Neural-network predictions for known or invented materials (not first-principles results):

Calculations on Pd$_7$NbZn$_2$ (I4/mmm, tetragonal) with ML-DFT (r2SCAN) yield a least unscreened plasma energy over polarisations of 2.55 eV.
Calculations on HfMo$_3$C$_2$ (P$\bar{3}$m1, trigonal) with ML-DFT (r2SCAN) yield a least unscreened plasma energy over polarisations of 3.25 eV.